Calculated results with some random noise added

In_Hf–Ta_Hf in monoclinic HfO2 was studied in approximate HSE06, where its binding energy (positive if they attract) (between neutral defects) equals 4.33 eV.